# Learned estimates of DFT results for possibly hypothetical materials

Ag2CdGeTe2Se2 [C2], F on Te's site, in the growth that favours it most; ML-r2SCAN+rVV10 with HSE06 band edges (remark: further charges may be stable); formation energy with Fermi level at valence band top (charge 0): 1.60 eV
Sc2Ge2TeF13 [P21/c]; ML-HSE06; estimated band gap with spin-orbit coupling: 1.54 eV
Y5HfCu6 [No. 65]; ML-r²SCAN; states at Fermi level with spin-orbit coupling: 0.554 per eV per atom
GdYPu3Mo3O18 [No. 1]; ML-r2SCAN shifted to the HSE06 gap; onset of direct absorption at 1 per μm: 2.95 eV
MgVP2O7 [No. 12]; ML-r2SCAN+U+rVV10; lead of parallel spins over the best other order: -5 meV per magnetic atom
K7AgSi8 [No. 12]; ML-r2SCAN with spin–orbit coupling; valence spin splitting coefficient α: 0.0000 eV Å
HfRu5Cu2 [Pma2]; ML-r²SCAN; absorption of a small sphere in water (400 to 700 nm): 8.14 μm²/μm³
C7H6CdN4S2 [P21/c]; ML-r2SCAN+rVV10; elastic constant (C66): 7.9 GPa
Pb4Ti3WO13 [No. 160]; ML-r2SCAN shifted to the HSE06 gap; onset of direct absorption at 10 per μm: 3.96 eV
Sb2S [No. 141]; ML-r2SCAN+rVV10; transverse sound speed: 1.96 km/s
HfP2O4 [No. 14]; ML-r²SCAN; zero point energy: 76 meV/atom
HfCu2Co2Ga2 [No. 12]; ML-r²SCAN; density: 10.0 g/cm³